compound; space group; case; theory; remark; result
a-W89Cu11; -; -; ML-DFT-r2SCAN; a learned potential made the glass; material density 16.6 g/cm3
TaCr3N; Pm-3m, #221; -; ML-DFT-r2SCAN; -; ħω_p 3.5 eV
Sn32Bi7SbO8; Pm; -; ML-DFT-r2SCAN; -; predicted band-gap energy 0.0 eV
TcO(PO4); P4/n, #85; -; ML-DFT-r2SCAN; -; effective mass of electrons 3 mₑ
SmEuNb2O7; P4/n, #85; -; ML-r2SCAN+rVV10; 4f levels left out; predicted band-gap energy 0.0 eV
melt-quenched amorphous In27Ge9Te37S27; -; -; ML-r2SCAN+rVV10; a learned potential made the glass; material density 5.1 g/cm3
YLuO3/LaScO3 heterojunction, strained to LSAT (001); -; -; an ML model of a dielectric-dependent hybrid + SOC; this method failed a lab check; valence band offset (YLuO3 relative to LaScO3) 0.4 eV
amorphous Cr39Zr36Ge19W6 oxide; -; -; ML-r2SCAN with HSE06's shift; "a learned potential made the glass; this method failed a lab check"; predicted optical band gap (Tauc) 3.9 eV
HgSc2O4; Cmc2_1, #36; -; ML-r2SCAN+U; -; average linear thermal expansion coefficient at room temperature 9 ×10⁻⁶ K⁻¹
P63/mcm Nb5N6(0001) on Fm-3m Co(111); -; -; ML-r2SCAN+rVV10; this method failed a lab check; separation work 2.8 J/m2
NaMnS4; I41/a; (101) surface; ML-DFT-r2SCAN; -; surface energy 0.2 J/m2
monolayer TiS3 on Ru(0001); -; -; ML-r2SCAN+rVV10 with HSE06 band edges; this method failed a lab check; n-type SBH 0.1 eV
R3m NiS(10-11) on P-3m1 Ge2Sb2Te5(0001); -; -; ML-r2SCAN+rVV10 with HSE06 band edges; this method failed a lab check; n-type SBH 0.2 eV
amorphous Nb72Si28 oxide; -; -; ML-r2SCAN with HSE06's shift; "a learned potential made the glass; this method failed a lab check"; predicted optical band gap (Tauc) 4.3 eV
Nb5Rh3P; I4/mcm, #140; -; ML-DFT-r2SCAN; -; heat of formation -0.6 eV/atom
ZnO/InAlN (6.25% In) heterojunction, strained to GaN (0001); -; -; ML-HSE06 + SOC; this method failed a lab check; valence band offset (ZnO relative to In0.0625Al0.9375N) 0.6 eV